Estimates for ideal, clean interfaces

film of cubic Ca(100) on hexagonal NiSb(101̄1); ML-r²SCAN+rVV10; work of separation per unit area: 2.12 J/m^2
film of cubic K₂O(111) on rhombohedral BaTiO₃(112̄0); ML-r²SCAN+rVV10; work of separation per unit area: 0.38 J/m^2
film of orthorhombic Cu₃Sn(100) on cubic HoTl(110); ML-r²SCAN+rVV10; work of separation per unit area: 2.04 J/m^2
film of orthorhombic AlGaN₂(010) [wurtzite (10-10)] on 4H SiC(0001)B; ML-r²SCAN+rVV10; work of separation per unit area: 3.04 J/m^2